Estimated by a model fitted to DFT

estimated HSE06 run on rutile (TiO2), tantalum on the titanium site adjacent to magnesium on the titanium site (remark: shallow levels aren't counted) finished: (1-/1+) defect level above the top of the valence band = 0.41 eV
ML-estimated HSE06 run on ferroelectric orthorhombic HfO2, hydrogen in an interstitial position adjacent to cobalt in an interstitial position finished: pair binding energy (Co_i^{1-} + H_i^{1-} → (Co_i–H_i)^{2-}, positive = bound) = 0.37 eV